Formula	Method	Remark	Unrelaxed work of separation [J/m²]
Al₃Si on an a-HfSiO₄ substrate, with 7 O/nm² at the interface	ML-DFT-r2SCAN	a learned potential made the glass	2.38